Output of a DFT surrogate.

V3Cr2H6I10 (C2/m) by ML-r2SCAN+U+rVV10 shifted to the HSE06 gap → α at 589 nm (direct transitions only) 3.3 per μm
RaSr2Y6O12 (P-6) by ML-r2SCAN shifted to the HSE06 gap → α at 589 nm (direct transitions only) 0.0 per μm